Surrogate-model predictions (not first-principles results)

Tb15Gd12Lu5O48 (P-42m, no. 111) / ML-r2SCAN meta-GGA / DOS effective mass m*_DOS (holes) 4.6 m_e
Re3OBr7 (P3m1, no. 156) / ML-r²SCAN+rVV10 / DOS effective mass m*_DOS (holes) 10.2 m_e
CsSbSnTe3 (P21/m) / ML-r²SCAN+rVV10 / DOS effective mass m*_DOS (holes) 1.75 m_e
Cs2K2Al2Ru4O19 (P4mm) / ML-r2SCAN meta-GGA / DOS effective mass m*_DOS (holes) 11.9 m_e
CuFeLuO4 (P21, no. 4) / ML-r²SCAN+U / DOS effective mass m*_DOS (holes) 5.8 m_e
Cs2TeBr4Cl2 (I4/mmm) / ML-r²SCAN+rVV10 / DOS effective mass m*_DOS (holes) 2.85 m_e
Fr3K6Ta3Te2S16 (I-42m, no. 121) / ML-r²SCAN+rVV10 / DOS effective mass m*_DOS (holes) 5.5 m_e
RbLi(SeO4)2 (P-1, no. 2) / ML-r2SCAN meta-GGA / DOS effective mass m*_DOS (holes) 11.3 m_e
Cs2Cd3Br8 (C2/m, no. 12) / ML-r²SCAN+rVV10 / DOS effective mass m*_DOS (holes) 8.9 m_e
In2SnBr6 (P-1, no. 2) / ML-r²SCAN+rVV10 / DOS effective mass m*_DOS (holes) 2.69 m_e
Cu3MgF8 (C222, no. 21) / ML-r²SCAN+U / DOS effective mass m*_DOS (holes) 15.8 m_e
Rb3TlBe2F8 (P-3m1, no. 164) / ML-r2SCAN meta-GGA / DOS effective mass m*_DOS (holes) 11.2 m_e
TiCu2SnP4O16 (P-1, no. 2) / ML-r2SCAN meta-GGA / DOS effective mass m*_DOS (holes) 10.4 m_e
CrVO2(OH)2 (Pmn21, no. 31) / ML-r²SCAN+rVV10 / DOS effective mass m*_DOS (holes) 6.1 m_e
Sr2(CN2)Cl2 (C2/m, no. 12) / ML-r2SCAN meta-GGA / DOS effective mass m*_DOS (holes) 8.4 m_e
SrYAgTe2S (Cmcm, no. 63) / ML-r2SCAN meta-GGA / DOS effective mass m*_DOS (holes) 0.65 m_e
Cs4Np3Ge4O17 (C2/m) / ML-r2SCAN meta-GGA / DOS effective mass m*_DOS (holes) 9.7 m_e
FrNbBr6 (C2/c, no. 15) / ML-r²SCAN+rVV10 / DOS effective mass m*_DOS (holes) 5.3 m_e
C12H18N2Sr (P-1) / ML-r²SCAN+rVV10 / DOS effective mass m*_DOS (holes) 6.5 m_e
BaSbTe (Pnma, no. 62) / ML-r²SCAN+rVV10 / DOS effective mass m*_DOS (holes) 1.42 m_e
Li6Ga2UN6 (P-31m, no. 162) / ML-r2SCAN meta-GGA / DOS effective mass m*_DOS (holes) 2.83 m_e
MgIn4Se7 (P-3m1, no. 164) / ML-r²SCAN+rVV10 / DOS effective mass m*_DOS (holes) 4.4 m_e
tellurium disulfide (Pm, no. 6) / ML-r²SCAN+rVV10 / DOS effective mass m*_DOS (holes) 1.59 m_e
germanium(IV) sulfide (C2/c, no. 15) / ML-r²SCAN+rVV10 / DOS effective mass m*_DOS (holes) 3.20 m_e
AgBF4 (Fddd) / ML-r2SCAN meta-GGA / DOS effective mass m*_DOS (holes) 19.0 m_e
V3GeS21O6 (P1, no. 1) / ML-r²SCAN+rVV10 / DOS effective mass m*_DOS (holes) 7.0 m_e
KTiIO6 (P312, no. 149) / ML-r2SCAN meta-GGA / DOS effective mass m*_DOS (holes) 13.8 m_e
K2SiF5 (C2/c, no. 15) / ML-r2SCAN meta-GGA / DOS effective mass m*_DOS (holes) 11.3 m_e
MgNiF4 (Pm) / ML-r²SCAN+U / DOS effective mass m*_DOS (holes) 12.9 m_e
Sr5(PO4)3I (P63/m, no. 176) / ML-r2SCAN meta-GGA / DOS effective mass m*_DOS (holes) 6.2 m_e
Rb4N21I (Cmcm, no. 63) / ML-r²SCAN+rVV10 / DOS effective mass m*_DOS (holes) 12.0 m_e
AgZn2InS4 (I-42m, no. 121) / ML-r2SCAN meta-GGA / DOS effective mass m*_DOS (holes) 1.83 m_e